formula	space group	method	hole effective mass mh* [m0]
InO	R-3m	ML-r²SCAN+rVV10	0.54
BaAgAlSe2O	Cmcm	ML-r²SCAN	0.83
TaEuRa2O6	Fm-3m	ML-r²SCAN	2.41
Lu3SrRb3Sb2O10	P2/m	ML-r²SCAN	1.40
Na2PoBr6	Fm-3m	ML-r²SCAN+rVV10	1.98
Cs5SbO5	Pna21	ML-r²SCAN	14.0
Cu4Co6Ti3La4O27	P21	ML-r²SCAN+U+rVV10	7.8
Y6Al2SiAu2O17	P21/m	ML-r²SCAN	4.0
CaBeSe2	R-3m	ML-r²SCAN	0.62
NASICON-type AgSn2P3O12	-	ML-r²SCAN	7.2
Sn2Ni2TiZrO12	C2	ML-r²SCAN+U	3.3
C8H18N2ReGe2S2	P21/c	ML-r²SCAN+rVV10	14.3